Estimated by a model fitted to DFT

| compound | functional | remark | ideal work of separation [J/m²] |
|---|---|---|---|
| Pmmn Ag3Sn(001) on R-3m PtCoO2(11-20) | surrogate r2SCAN+rVV10 | - | 1.86 |
| film of cubic LaMg₃(111) on tetragonal CsN₃(110) | surrogate r2SCAN+rVV10 | this method failed a lab check: work of separation | 0.5 |
| film of cubic MgPd(110) on hexagonal SrAgP(0001) | surrogate r2SCAN+rVV10 | this method failed a lab check: work of separation | 1.39 |
| film of cubic NaH(100) on trigonal CaMg₂Bi₂(0001) | surrogate r2SCAN+rVV10 | - | 0.56 |
| film of hexagonal ZrTe(101̄0) on cubic LiCl(100) | surrogate r2SCAN+rVV10 | this method failed a lab check: work of separation | 0.21 |
| film of tetragonal Pt₂Si(100) on cubic CaS(100) | surrogate r2SCAN+rVV10 | this method failed a lab check: work of separation | 1.02 |
| P-6m2 WC(11-20) on Cmcm ZrSi(001) | surrogate r2SCAN+rVV10 | - | 4.46 |
| film of cubic Bi₂Ir₂O₇(110) on cubic Ca₂Ta₂O₇(110) | surrogate r2SCAN+rVV10 | this method failed a lab check: work of separation | 2.98 |
| film of orthorhombic AuSn₄(001) on orthorhombic PdSi(011) | surrogate r2SCAN+rVV10 | - | 1.62 |
| film of tetragonal Gd₂BiO₂(103) on tetragonal Hf₂Ge(101) | surrogate r2SCAN+rVV10 | - | 2.04 |
| Ce(001) on Y2Si2O7(110) (thortveitite structure) | surrogate r2SCAN+rVV10 | this method failed a lab check: a work of adhesion's change between two substrates | 1.28 |
| P6/mmm AlB2(0001) on P6/mmm HfB2(0001) | surrogate r2SCAN+rVV10 | - | 6.88 |
| film of TiO₂(101) (I4₁/amd) on monoclinic Ba₂TiO₄(101̄) | surrogate r2SCAN+rVV10 | - | 1.37 |
| Fd-3m LuIr2(110) on Cmcm NbB(001) | surrogate r2SCAN+rVV10 | - | 4.74 |
| I4/mmm Ba2PbO4(112) on P63/mmc LaSeF(0001) | surrogate r2SCAN+rVV10 | - | 1.67 |
| film of hexagonal ZrTe(101̄1) on tetragonal Hf₅Te₄(110) | surrogate r2SCAN+rVV10 | - | 1.56 |
| Pnma SrHfO3(001) on Pna21 BiInO3(010) | surrogate r2SCAN+rVV10 | - | 2.53 |
| film of tetragonal CuAu(110) on cubic FeRh(110) | surrogate r2SCAN+rVV10 | - | 3.32 |
| film of cubic Ge(100) on trigonal CaMg₂Sb₂(0001) | surrogate r2SCAN+rVV10 | - | 0.96 |
| film of cubic ZrCoBi(110) on monoclinic NdSe₂(102̄) | surrogate r2SCAN+rVV10 | - | 1.89 |
| interface between Mo(110) and Ta-terminated ε-Fe2N-type Ta₂N(101̄1) | surrogate r2SCAN+rVV10 | this method has passed no lab check, and failed one on pairs that react | 4.8 |
| film of cubic GaSb(100) on cubic CdSe(100) | surrogate r2SCAN+rVV10 | - | 0.98 |
| V(110) on VN(110) (rock salt structure) | surrogate r2SCAN+rVV10 | this method has passed no lab check, and failed one on pairs that react | 5.3 |
| film of hexagonal MoC(101̄0) on monoclinic ZrO₂(110) | surrogate r2SCAN+rVV10 | this method failed a lab check: work of separation | 1.27 |